Estimated by a model fitted to DFT

Compound  Functional  Remark  Result
hexagonal Dy (0001)/chalcopyrite CaGeN2 (110) junction  ML-predicted r2SCAN+rVV10  this method failed a lab check: work of separation  interface separation energy 2.49 J/m^2
trigonal Ti2O (0001)/orthorhombic OsP2 (010) junction  ML-predicted r2SCAN+rVV10  this method failed a lab check: work of separation  interface separation energy 5.61 J/m^2
orthorhombic YSi (001)/trigonal CaCd2Sb2 (0001) junction  ML-predicted r2SCAN+rVV10  this method failed a lab check: work of separation  interface separation energy 1.35 J/m^2
orthorhombic Pt2Ge3 (100)/orthorhombic Ta5B6 (010) junction  ML-predicted r2SCAN+rVV10  -  interface separation energy 4.01 J/m^2
PbFCl-type LaSF (101)/cubic Ba2MgWO6 (100) junction  ML-predicted r2SCAN+rVV10  -  interface separation energy 1.09 J/m^2
cubic perovskite RbCaF3 (110)/orthorhombic Cs2P3 (111) junction  ML-predicted r2SCAN+rVV10  -  interface separation energy 0.43 J/m^2
cubic ZnAl2O4 (100)/α-CaF2 (110) junction  ML-predicted r2SCAN+rVV10  -  interface separation energy 1.04 J/m^2
monoclinic TaSb2 (10-1)/rhombohedral KLaTe2 (10-14) junction  ML-predicted r2SCAN+rVV10  this method failed a lab check: work of separation  interface separation energy 0.4 J/m^2
tetragonal Zr2Ni (101)/TiO2 (101) (I4_1/amd) junction  ML-predicted r2SCAN+rVV10  this method failed a lab check: work of separation  interface separation energy 2.58 J/m^2
trigonal IrGe4 (10-10)/monoclinic Ba2TiO4 (001) junction  ML-predicted r2SCAN+rVV10  this method failed a lab check: work of separation  interface separation energy 1.13 J/m^2
cubic Ca (110)/face-centered cubic Pt (100) junction  ML-predicted r2SCAN+rVV10  -  interface separation energy 3.96 J/m^2
orthorhombic ScGe (111)/cubic MgAu (110) junction  ML-predicted r2SCAN+rVV10  -  interface separation energy 1.68 J/m^2
orthorhombic WP2 (021)/tetragonal WSi2 (001) junction  ML-predicted r2SCAN+rVV10  -  interface separation energy 2.22 J/m^2
tetragonal Nb21S8 (110)/rhombohedral B13C2 (01-12) junction  ML-predicted r2SCAN+rVV10  -  interface separation energy 4.92 J/m^2
orthorhombic SrSn (111)/cubic HfC (100) junction  ML-predicted r2SCAN+rVV10  -  interface separation energy 1.29 J/m^2
tetragonal WSi2 (101)/cubic LaAlO3 (110) junction  ML-predicted r2SCAN+rVV10  this method failed a lab check: work of separation  interface separation energy 1.57 J/m^2
W(110) on ZrN(110) (rock salt structure)  ML-predicted r2SCAN+rVV10  this method has passed no lab check, and failed one on pairs that react  work of interfacial separation per unit area 4.1 J/m^2
AlB2-type ThNi2 (10-11)/rhombohedral Ti2O3 (11-20) junction  ML-predicted r2SCAN+rVV10  -  interface separation energy 2.06 J/m^2
Fm-3m Co2MnGe(111) on P-3m1 MgBr2(0001)  ML-predicted r2SCAN+rVV10  this method failed a lab check: work of separation  interface separation energy 0.45 J/m^2
orthorhombic FeB (210)/hexagonal TaB2 (10-11) junction  ML-predicted r2SCAN+rVV10  -  interface separation energy 3.04 J/m^2
hexagonal Nb5N6 (10-10)/rhombohedral Bi3Se4 (0001) junction  ML-predicted r2SCAN+rVV10  -  interface separation energy 2.09 J/m^2
orthorhombic Zr3AlN (001)/hexagonal TaB2 (10-11) junction  ML-predicted r2SCAN+rVV10  -  interface separation energy 3.24 J/m^2
hexagonal PtSn (10-10)/hexagonal VB2 (10-12) junction  ML-predicted r2SCAN+rVV10  -  interface separation energy 2.48 J/m^2
orthorhombic Ag5SbS4 (010)/trigonal SrMg2As2 (0001) junction  ML-predicted r2SCAN+rVV10  -  interface separation energy 0.53 J/m^2
monoclinic HfTe3 (001)/tetragonal MoO2 (100) junction  ML-predicted r2SCAN+rVV10  -  interface separation energy 0.35 J/m^2
orthorhombic perovskite NaMgF3 (001)/orthorhombic LaGaO3 (100) junction  ML-predicted r2SCAN+rVV10  -  interface separation energy 2.05 J/m^2
Pt (001) bonded to V-terminated V3Si (111) (A15 structure)  ML-predicted r2SCAN+rVV10  this method has passed no lab check, and failed one on pairs that react  work of interfacial separation per unit area 5.65 J/m^2
F-43m NiMnSb(111) on P63/mcm Y5Ge3(0001)  ML-predicted r2SCAN+rVV10  -  interface separation energy 2.44 J/m^2
γ-Ni (100)/orthorhombic FeAl6 (001) junction  ML-predicted r2SCAN+rVV10  -  interface separation energy 4.43 J/m^2
D019 Ti3Al (0001)/hexagonal YGa2 (10-11) junction  ML-predicted r2SCAN+rVV10  -  interface separation energy 2.95 J/m^2
cubic LuMg (110)/tetragonal Ti3Ge (101) junction  ML-predicted r2SCAN+rVV10  -  interface separation energy 2.61 J/m^2
cubic TbHg (100)/B1 KF (100) junction  ML-predicted r2SCAN+rVV10  this method failed a lab check: work of separation  interface separation energy 0.82 J/m^2